crystal	space group	system	method	remark	transition level ε(+/0) measured from the VBM [eV]
Sr3GeO5	P4/ncc, No. 130	point defect La_Sr	ML-r²SCAN with HSE06 band edges	further charges may be stable	4.3
Sr2Si3O8	P2_1, No. 4	point defect Sb_Si	ML-r²SCAN with HSE06 band edges	further charges may be stable	3.5